Machine-learning estimates, not calculations

monoclinic HfO2, Cu at an interstitial site as a nearest neighbour of Hf on the O sublattice
functional: ML-predicted HSE06
binding energy (positive if they attract) (Hf_O(+4) + Cu_i(+1) → Hf_O–Cu_i(+5)): 0.09 eV

HfZrO4 (Pc), B-on-Zr substitution adjacent to one La atom in place of a host Hf atom, an ordered alloy
functional: surrogate HSE06
neutral complex dissociation energy: 1.68 eV

wurtzite GaN (P63mc), first-neighbour pair formed by the Na-on-Ga substitution and a single N interstitial
functional: surrogate HSE06
binding energy (positive if they attract) (Fermi level at mid-gap): 1.83 eV

wurtzite AlN, Li_Al substitutional defect adjacent to one As atom in place of a host N atom
functional: ML-estimated HSE06
binding energy (attraction positive) for As_N(0) + Li_Al(-1) → As_N–Li_Al(-1): 1.8 eV

monoclinic ZrO2, one N atom in an interstitial position as a nearest neighbour of a single La atom replacing Zr
functional: surrogate HSE06
reaction energy gain for La_Zr(-1) + N_i(-1) → La_Zr–N_i(-2): 0.2 eV

alpha-quartz SiO2 (P3221), Cr_i interstitial paired with a Cu_i interstitial
functional: ML-HSE06
binding energy for Cr_i(+1) + Cu_i(+1) → Cr_i–Cu_i(+2): -0.77 eV

bixbyite In2O3, K on In's site next to Mg on In's site
functional: ML-HSE06
binding energy associated with K_In(+1) + Mg_In(0) → K_In–Mg_In(+1): 1.45 eV

β-Si3N4, nearest-neighbor pair of the Si vacancy and Ga substituting for Si
functional: surrogate HSE06
pair binding energy at total charge 0: 0.87 eV

4H-SiC, Li in place of one C atom next to a missing C atom
functional: ML-estimated HSE06
binding energy of the pair in charge state 0: 3.41 eV

alpha-quartz GeO2 (P3121), complex of one Ta atom in place of a host Ge atom and an extra Li atom between lattice sites at nearest-neighbour separation
functional: surrogate HSE06
equilibrium binding energy at mid-gap: -0.61 eV

hexagonal La2O3, nearest-neighbor pair of a Fe atom at an interstitial site and S replacing an O atom
functional: surrogate HSE06
energy gain upon S_O(+4) + Fe_i(+2) → S_O–Fe_i(+6): -0.61 eV

2H-MoS2 (P63/mmc), extra Co atom between lattice sites as a nearest neighbour of substitutional Zr on the Mo site
functional: ML-HSE06
binding energy associated with Zr_Mo(-2) + Co_i(+1) → Zr_Mo–Co_i(-1): 0.98 eV

α-Al2O3, nearest-neighbour pair of Zn occupying one Al site and the In_Al substitutional defect
functional: ML-estimated HSE06
binding energy with the Fermi level at mid-gap: 0.05 eV

rutile TiO2 (P42/mnm), Ag_Ti-Zr_Ti pair
functional: ML-predicted HSE06
binding energy (positive if they attract) (between neutral defects): -0.02 eV

zinc-blende AlAs (F-43m), complex of substitutional cadmium on the aluminum sublattice and scandium replacing an aluminum atom
functional: ML-HSE06
complex binding energy for total charge 0: 0.07 eV

β-Ga2O3, Zn-on-Ga substitution next to substitutional Ge on the Ga site
functional: surrogate HSE06
binding energy associated with Ge_Ga(+1) + Zn_Ga(0) → Ge_Ga–Zn_Ga(+1): 0.15 eV